This document contains no calculations or measurements, only machine-learned estimates of what each named method would give. Some random noise has been added.

For reference, the ML-DFT (r2SCAN) bulk-to-interface transfer energy (dopant energy at the best interface site minus that in the semiconductor) for an extra chromium atom between lattice sites at the interface that silicon (100) forms with hafnium digermanide (C49) (remark: an idealized interface) is about -1.8 eV.
When the sodium (110)-on-CrB-type tantalum monoboride (111) interface carrying 9.8 atoms of nitrogen per square nanometre (remark: not checked against measurements) is treated with ML-DFT (r2SCAN), the relaxed separation work (lower of the values for leaving the impurity on the film or on the substrate) is 1.65 J m-2.
ML-hybrid DFT (HSE06) puts the capture energy (drop in energy on adding one neutral interstitial to the neutral cluster) for a single nickel interstitial added to the vacancy-centred BV cluster in diamond cubic silicon at 3.2 eV.
For the gadolinium monosilicide/germanium (110) interface with boron on a host lattice site (remark: an idealized interface), the dopant segregation energy (best interface site relative to the semiconductor interior, negative if the interface is preferred) at the ML-DFT (r2SCAN) level of theory is -0.9 eV.
In the case of magnesium substituting for Si placed at the dinickel silicide (Co2Si type)-on-SiGe (110) interface (remark: an idealized interface), the segregation energy from ML-DFT (r2SCAN) is -2.29 eV.
Modelling the iridium (111)/titanium dioxide (101) (rutile type) interface with 2.0 atoms of oxygen per square nanometre (remark: not checked against measurements) with ML-DFT (r2SCAN), one finds that the work of adhesion (energy per area to part the interface into relaxed surfaces, leaving the impurity where the energy is lower) is about 0.83 J m-2.
Estimated relaxed work of adhesion for iron (110) in contact with β-NaFeO2-type magnesium silicon nitride (100) across an interface containing an amount of carbon equivalent to 1/4 ML (remark: this method failed its lab check) (ML-r2SCAN+rVV10): 2.5 J m-2.
We report the ML-hybrid DFT (HSE06) binding energy (positive if they attract) (between neutral defects) for Cl on O's site next to Mo on Al's site in theta-Al2O3 (C2/m) as 0.6 eV.
With the ML-hybrid DFT (HSE06) functional, the binding energy (neutral defects, > 0 is attractive) for a complex of a Zr interstitial defect and a W interstitial defect in cubic BAs (F4̄3m) works out to about 1.70 eV.
The ML-hybrid DFT (HSE06) value of the binding energy (neutral defects, isolated defects minus complex) for arsenic incorporated on the nitrogen sublattice next to a native nitrogen interstitial in hexagonal boron nitride is 3.01 eV.
